Estimates, from a fitted model

ML-estimated longitudinal sound velocity v_L [km/s]
CsS4Nd2 = 4.03
LuNi0.9Co0.1Sb = 4.46
ZnNi0.99Fe0.01Sb = 4.48
Ba0.42Ni4Sb10.29Sn1.71 = 4.23
SrGa2.81In0.19 = 4.07